| compound | theory | remark | result |
|---|---|---|---|
| GaAs0.875Sb0.125/AlAs0.5625Sb0.4375 on InP(001) | ML-HSE06 + spin-orbit coupling | this method failed a lab check | valence band discontinuity ΔEv (positive if higher in GaAs0.875Sb0.125) 0.36 eV |
| AlSb0.75P0.25/Ga0.4375Al0.5625Sb heterojunction, (001) orientation, at the in-plane lattice constant of GaSb | ML-HSE06 + spin-orbit coupling | this method failed a lab check | valence band discontinuity ΔEv (positive if higher in AlP0.25Sb0.75) -0.30 eV |
| Ga0.4375Al0.5625As/MgS heterojunction, (001) orientation, at the in-plane lattice constant of AlAs | ML-HSE06 + spin-orbit coupling | this method failed a lab check | valence band discontinuity ΔEv (positive if higher in Al0.5625Ga0.4375As) 2.38 eV |
| AlSb0.1875As0.8125/InP heterojunction, (110) orientation, at the in-plane lattice constant of GaAs | ML-HSE06 + spin-orbit coupling | this method failed a lab check | valence band discontinuity ΔEv (positive if higher in AlAs0.8125Sb0.1875) 0.10 eV |
| Ga0.3125Al0.6875P/In0.0625Al0.9375As0.3125P0.6875 heterojunction, (110) orientation, at the in-plane lattice constant of Al0.1875Ga0.8125P | ML-HSE06 + spin-orbit coupling | this method failed a lab check | valence band discontinuity ΔEv (positive if higher in Al0.6875Ga0.3125P) -0.20 eV |
| Ga0.875In0.125As/In0.375Al0.3125Ga0.3125P heterojunction, (001) orientation, at the in-plane lattice constant of GaAs | ML-HSE06 + spin-orbit coupling | this method failed a lab check | valence band discontinuity ΔEv (positive if higher in In0.125Ga0.875As) 0.68 eV |
| AlSb/In0.6875Ga0.3125As0.4375Sb0.5625 heterojunction, (001) orientation, at the in-plane lattice constant of InP | ML-HSE06 + spin-orbit coupling | this method failed a lab check | valence band discontinuity ΔEv (positive if higher in AlSb) -0.26 eV |
| GaSb0.875As0.125/AlSb0.8125As0.1875 heterojunction, (001) orientation, at the in-plane lattice constant of GaSb | ML-HSE06 + spin-orbit coupling | this method failed a lab check | valence band discontinuity ΔEv (positive if higher in GaAs0.125Sb0.875) 0.51 eV |
| ZnTe/AlSb0.4375As0.5625 heterojunction, (001) orientation, at the in-plane lattice constant of Al0.6875Ga0.3125Sb | ML-HSE06 + spin-orbit coupling | this method failed a lab check | valence band discontinuity ΔEv (positive if higher in ZnTe) -0.17 eV |
| GaP0.75As0.25/Ga0.6875Al0.3125As heterojunction, (001) orientation, at the in-plane lattice constant of In0.5Al0.5As | ML-HSE06 + spin-orbit coupling | this method failed a lab check | valence band discontinuity ΔEv (positive if higher in GaAs0.25P0.75) 0.03 eV |
| Ga0.5625Al0.4375N/In0.125Al0.8125Ga0.0625N heterojunction, (0001) orientation, at the in-plane lattice constant of Al0.1875Ga0.8125N | ML-HSE06 + spin-orbit coupling | this method failed a lab check | valence band discontinuity ΔEv (positive if higher in Al0.4375Ga0.5625N) 0.12 eV |
| Sn0.0625Ge0.9375/Ge0.125Si0.875 heterojunction, (001) orientation, at the in-plane lattice constant of Si0.5Ge0.5 | ML-HSE06 + spin-orbit coupling | this method failed a lab check | valence band discontinuity ΔEv (positive if higher in Ge0.9375Sn0.0625) 0.87 eV |
| In0.75Ga0.25As0.9375P0.0625/In0.125Al0.125Ga0.75As0.5Sb0.5 heterojunction, (110) orientation, at the in-plane lattice constant of GaSb | ML-HSE06 + spin-orbit coupling | this method failed a lab check | valence band discontinuity ΔEv (positive if higher in In0.75Ga0.25As0.9375P0.0625) -0.31 eV |
| AlP0.125As0.875/Al0.625Ga0.375As0.625Sb0.375 heterojunction, (001) orientation, at the in-plane lattice constant of In0.125Ga0.875As | ML-HSE06 + spin-orbit coupling | this method failed a lab check | valence band discontinuity ΔEv (positive if higher in AlAs0.875P0.125) -0.84 eV |
| In0.125Ga0.875As0.1875Sb0.8125/GaSb heterojunction, (110) orientation, at the in-plane lattice constant of AlSb | ML-HSE06 + spin-orbit coupling | this method failed a lab check | valence band discontinuity ΔEv (positive if higher in In0.125Ga0.875As0.1875Sb0.8125) -0.04 eV |
| In0.25Al0.5Ga0.25Sb/AlAs0.125Sb0.875 on InAs(001) | ML-HSE06 + spin-orbit coupling | this method failed a lab check | valence band discontinuity ΔEv (positive if higher in In0.25Al0.5Ga0.25Sb) 0.40 eV |
| Ga0.125In0.875As/In0.375Al0.375Ga0.25As0.5Sb0.5 heterojunction, (001) orientation, at the in-plane lattice constant of InAs | ML-HSE06 + spin-orbit coupling | this method failed a lab check | valence band discontinuity ΔEv (positive if higher in In0.875Ga0.125As) -0.17 eV |
| Zn0.625Cd0.375S0.125Se0.875/Al0.8125In0.1875P heterojunction, (001) orientation, at the in-plane lattice constant of Al0.5625Ga0.4375P | ML-HSE06 + spin-orbit coupling | this method failed a lab check | valence band discontinuity ΔEv (positive if higher in Zn0.625Cd0.375S0.125Se0.875) 0.12 eV |
| GaSb/In0.6875Ga0.3125As0.6875Sb0.3125 heterojunction, (001) orientation, at the in-plane lattice constant of GaSb | ML-HSE06 + spin-orbit coupling | this method failed a lab check | valence band discontinuity ΔEv (positive if higher in GaSb) 0.29 eV |
| Ge0.96875Si0.03125/Sn0.09375Si0.90625 heterojunction, (001) orientation, at the in-plane lattice constant of Ge | ML-HSE06 + spin-orbit coupling | this method failed a lab check | valence band discontinuity ΔEv (positive if higher in Si0.03125Ge0.96875) 0.40 eV |
| Ga0.75Al0.25As/InP heterojunction, (001) orientation, at the in-plane lattice constant of AlAs0.4375P0.5625 | ML-HSE06 + spin-orbit coupling | this method failed a lab check | valence band discontinuity ΔEv (positive if higher in Al0.25Ga0.75As) 0.16 eV |
| Ga0.625In0.375As/Al0.375In0.625As heterojunction, (001) orientation, at the in-plane lattice constant of In0.125Ga0.875As | ML-HSE06 + spin-orbit coupling | this method failed a lab check | valence band discontinuity ΔEv (positive if higher in In0.375Ga0.625As) 0.12 eV |
| InAs/Zn0.3125Cd0.6875Se on InP(001) | ML-HSE06 + spin-orbit coupling | this method failed a lab check | valence band discontinuity ΔEv (positive if higher in InAs) 0.92 eV |
| InAs/Cd0.875Mg0.125S on GaAs(001) | ML-HSE06 + spin-orbit coupling | this method failed a lab check | valence band discontinuity ΔEv (positive if higher in InAs) 1.73 eV |